entry: RuAu | ML-estimated T_m | 1433 kelvin